Estimates, from a fitted model

# ML-estimated elastic constant C11 [GPa]; ML-estimated Debye temperature Θ_D [kelvin]; ML-estimated volume per atom [Å³]
Hf$_{0.36}$Co$_{0.64}$: 250, 320, 13.9
GaPd$_{3}$: 220, 300, 14.4
Nb$_{0.58}$Fe$_{2.42}$: 250, 410, 12.9
Na3AsSe4: 35, 180, 25
Nb$_{3}$Sb$_{5.7}$Te$_{1.3}$: 190, 300, 23
FNbV: 250, 390, 13.6
KCl$_{0.7}$Br$_{0.3}$: 39, 210, 32
HoB₂Ni₂Ru: 350, 460, 11.8
Ba$_{2}$ClH$_{3}$: 58, 240, 21
TbFe3Pd: 170, 290, 15.7
Pt$_{0.94}$Pd$_{0.06}$: 350, 240, 15.0
BaNi$_{2}$ (Fd$\bar{3}$m): 90, 180, 18.9
LiPd$_{2}$: 150, 290, 15.1
Nb$_{3.6}$Pd$_{0.4}$: 270, 290, 17.6
Cu$_{2}$O$_{4}$Pd: 210, 350, 10.9
Al$_{2}$Fe: 260, 600, 13.1